Surrogate-model predictions for real and hypothetical materials:

With ML-DFT (r2SCAN), we obtain for trigonal Ni₃Bi₂₀B₆ in P312 an average linear thermal expansion coefficient at 300 K of 13 10⁻⁶/K.
Calculations on rhombohedral Ti₂AuC in R3̄m with ML-DFT (r2SCAN) yield an average linear thermal expansion coefficient at 300 K of 9 10⁻⁶/K.
Calculations on orthorhombic SrY₂Mg₂Ti₄O₁₂ in Pnma with ML-DFT (r2SCAN) yield an average linear thermal expansion coefficient at 300 K of 9 10⁻⁶/K.
Calculations on rhombohedral Zn₃SnGeSb₂ in R3m with ML-r2SCAN+rVV10, quasi-harmonic to first order yield an average linear CTE at 300 K (r2SCAN) of 10 10⁻⁶/K.
Calculations on orthorhombic TiPtAl in Pnma with ML-r2SCAN, quasi-harmonic to first order yield an average linear CTE at 300 K (r2SCAN) of 9 10⁻⁶/K.
With ML-DFT (r2SCAN), we obtain for Sc2SnS4 in Cmcm an average linear thermal expansion coefficient at 300 K of 14 10⁻⁶/K.
Calculations on Nb3N5 in Pa-3 with ML-DFT (r2SCAN) yield an average linear thermal expansion coefficient at 300 K of 5 10⁻⁶/K.
Calculations on δ-NbN with ML-r2SCAN, quasi-harmonic to first order yield an average linear CTE at 300 K (r2SCAN) of 8 10⁻⁶/K.
Calculations on Zn2Al2Se5 in C2 with ML-r2SCAN+rVV10, quasi-harmonic to first order yield an average linear CTE at 300 K (r2SCAN) of 8 10⁻⁶/K.
Calculations on Ba2Nb5O9 in P4/mmm with ML-r2SCAN, quasi-harmonic to first order yield an average linear CTE at 300 K (r2SCAN) of 7 10⁻⁶/K.
Calculations on orthorhombic PtHfO₄ in Imma with ML-r2SCAN, quasi-harmonic to first order yield an average linear CTE at 300 K (r2SCAN) of 3 10⁻⁶/K.
With ML-DFT (r2SCAN), we obtain for rhombohedral Na₆GaGe₂ in R3̄m an average linear thermal expansion coefficient at 300 K of 35 10⁻⁶/K.
With ML-r2SCAN, quasi-harmonic to first order, we obtain for triclinic Ca₃Mn₄Cr₂O₁₂ in P1̄ an average linear CTE at 300 K (r2SCAN) of 8 10⁻⁶/K.
With ML-DFT (r2SCAN), we obtain for orthorhombic SrTm₂O₄ in Pnma an average linear thermal expansion coefficient at 300 K of 9 10⁻⁶/K.
With ML-r2SCAN, quasi-harmonic to first order, we obtain for hexagonal Li₃Pd₂Pt₁₃ in P6̄m2 an average linear CTE at 300 K (r2SCAN) of 11 10⁻⁶/K.
With ML-r2SCAN, quasi-harmonic to first order, we obtain for tetragonal Mg₂Ir in I4/mcm an average linear CTE at 300 K (r2SCAN) of 11 10⁻⁶/K.